Predictions of a model fitted to DFT for real and hypothetical materials.

| crystal | space group | case | functional | remark | result |
|---|---|---|---|---|---|
| rhombohedral lead zirconate | R3c | - | ML-r2SCAN+rVV10 | - | shear modulus 54 GPa |
| La2ZnGe6 | P21 | - | ML-r2SCAN meta-GGA | - | bulk modulus 69 GPa |
| Si2Ge7Se20 | Amm2 | - | ML-r2SCAN+rVV10 | - | bulk modulus 17.7 GPa |
| indium antimonide (100) grown on calcium bromide (010) | - | - | ML-r2SCAN+rVV10 with HSE06 band edges | - | valence offset (film less substrate) 3.09 eV |
| Ge0.18Si0.35Te0.47 glass | - | - | ML-r2SCAN+D3 | a learned potential made the glass | predicted gap without tail states 1.20 eV |
| YPdBC | P4/nmm | (001) surface | ML-RPBE | - | adsorption energy of NH2 by RPBE -0.17 eV |
| In2AsP(001) covered by ZrPt3 | - | - | ML-r2SCAN with HSE06 band edges | this method failed a lab check | electron barrier 0.03 eV |
| AcHg6(201) slab | P4/mmm | - | ML-r2SCAN meta-GGA | - | work function 3.55 eV |
| magnesium sulfide (MgS) | Fm-3m | Mn at the Mg position (MnMg) | ML-r2SCAN with HSE06 band edges | further charges may be stable | transition level above valence band (+1/0) 0.83 eV |
| Zn4BeSi10O25 | P2/c | - | ML-r2SCAN meta-GGA | - | electronic permittivity by r2SCAN 2.43 |
| Ba8Zn4GaCo3Rh8 | Ibam | - | ML-r2SCAN meta-GGA | - | predicted band gap 0.00 eV |
| crystalline Fe3TaC4/hafnium oxide interface, with 2 interfacial O atoms per nm² | - | - | ML-r2SCAN meta-GGA | a learned potential made the glass; this method failed a lab check | effective work function 4.44 eV |
| silicon lanthanum titanium oxynitride glass (La/(Si+La+Ti) = 0.37, Ti/(Si+La+Ti) = 0.12, N/(N+O) = 0.21) | - | - | an ML model of a learned potential | - | density 4.34 g/cm³ |
| V4N3(011) slab | P1 | - | ML-RPBE | - | adsorption energy of S by RPBE -2.38 eV |
| tin(100) contact to single-layer zirconium nitride chloride | - | - | ML-r2SCAN+rVV10 | - | unrelaxed work of separation 0.29 J/m² |
| aluminum boron oxynitride glass (B/(Al+B) = 0.23, N/(N+O) = 0.05) | - | - | ML-r2SCAN+rVV10 | a learned potential made the glass | Young's modulus 141 GPa |